{"formula": "K(110) in contact with rutile-type MgF2(110)", "xc": "ML-r2SCAN+rVV10 with HSE06 band edges", "electron barrier [eV]": 1.26}